These notes report only estimates from a machine-learned model of what the named methods would give, not calculations or measurements. Some random noise has been added.

As for C on Ge's site next to interstitial Ta in diamond-cubic Ge (Fd-3m), the E_b (neutral defects, positive means attraction) with ML-estimated HSE06 comes out at 1.3 eV.
In ML-estimated HSE06, the E_bind for neutral pair from neutral constituents (positive if bound) associated with a silicon-site vacancy complexed with a substitutional yttrium impurity at the silicon site (V_Si–Y_Si) in alpha-quartz SiO₂ (P3₂21) is 3.7 eV.
For ZrO2-terminated cubic perovskite-type BaZrO$_3$(001) coated with Ag(111), with sulfur at a coverage of 1.00 ML at the boundary (remark: not checked against measurements), we find the ML-estimated r2SCAN relaxed work of separation to be 0.43 J/m².
The ML-estimated HSE06 number for the pair binding energy (positive = bound) for neutral defects of a Br$_\text{Te}$-Na$_\text{i}$ pair in zincblende CdTe is about 0.4 eV.
This section concerns an overlayer of Pd(001) on ZrO$_2$(101) (tetragonal zirconia type) with 9.9 chlorine atoms per square nanometre at the buried interface (remark: not checked against measurements), whose work of separation (relaxed separated slabs minus the joined interface, per unit area, with the impurity on its preferred side) in ML-estimated r2SCAN is 0.1 J/m².
The value we adopt for the ML-estimated HSE06 binding energy of the complex (> 0 is attractive) for neutral defects of a carbon dopant on an oxygen site neighboring an interstitial vanadium atom in alpha-quartz silicon dioxide (P3₂21, #154) is about 6.23 eV.
In the case of a sulfur-site vacancy adjacent to interstitial titanium in 2H-WS2 (#194), the E_b for neutral pair from neutral constituents (positive = bound) from ML-estimated HSE06 is 2.1 eV.
The ML-estimated r²SCAN+rVV10 number for the work of separation of a layer of Ta(110) on a substrate of rock salt-type TiN(110) with 4.5e14 atoms/cm² of oxygen sandwiched between them (remark: this method has passed no lab check, and failed one on pairs that react) is about 3.1 J/m².
For an interstitial carbon atom attached to the dopant-decorated vacancy Sb2V in diamond cubic elemental silicon (No. 227), the interstitial detachment energy (cost of moving the added interstitial far from the cluster, all species neutral) expected from ML-estimated HSE06 is 4.0 eV.
The segregation energy (minimum dopant energy over interface sites minus its energy within the semiconductor) for an extra sulfur atom between lattice sites at the interface that SiGe(110) forms with Mg (remark: an idealized interface), according to ML-estimated r2SCAN, is -4.4 eV.
The ML-estimated r2SCAN functional places the work of separation for Au(001) on rock salt-type MgO(001) with sulfur impurities at 6.3e14 cm⁻² where the two meet (remark: not checked against measurements) at about 0.4 J/m².
The ML-estimated HSE06 value of the binding energy of the complex (energy cost of separating the pair) for neutral defects for the Cl-Mn pair (Cl_O–Mn_Zr) in zircon-type ZrSiO4 is about 5.8 eV.
The table lists the ML-estimated HSE06 binding energy of the complex (isolated defects minus complex) for neutral pair from neutral constituents for Cu on Si's site next to interstitial W in diamond cubic Si (Fd-3m) as 2.01 eV.
Property: work of separation; system: the Nb(110)/rutile-type MgF$_2$(101) boundary decorated with a sheet density of 8.5e14 fluorine atoms per cm² (remark: this method failed a lab check: a work of adhesion's change between two substrates); ML-estimated r²SCAN+rVV10 value: 0.9 J/m².
Within ML-estimated HSE06, the binding energy (positive if they attract) (between neutral defects) for a complex of selenium substituting for silicon and zinc in an interstitial position in zincblende SiGe (an ordered alloy) comes to about 1.3 eV.
We report the ML-estimated r²SCAN+rVV10 separation energy per unit area (after relaxation, impurity kept on the side that minimizes the energy) for TiAl(101) deposited over boron impurities at 1.2e15 cm⁻² on Hf-terminated orthorhombic perovskite-type SrHfO$_3$(101) (remark: this method failed a lab check: a work of adhesion's change between two substrates) as about 1.9 J/m².
We consider the chlorine interstitial at the interface of Ge(110) with an overlayer of NiSi$_2$ (fluorite type) (remark: an idealized interface), for which the ML-estimated r2SCAN segregation energy (negative when the best interface site is more stable than a site inside the semiconductor) is -1.6 eV.
